Task: estimate the ML-RPBE result for the (100) surface of KNaCa3Fe4Co4Ge8 in I4mm.
Answer: energy of hydrogen adsorption with the revised Perdew–Burke–Ernzerhof (RPBE) functional -0.5 eV